{"compound": "InAgSe2", "space_group": "I-42d", "system": "interstitial H atom (H(i))", "method": "ML-r²SCAN with HSE06 band edges", "remark": "further charges may be stable", "(+/0) defect level above the top of the valence band [eV]": 0.91}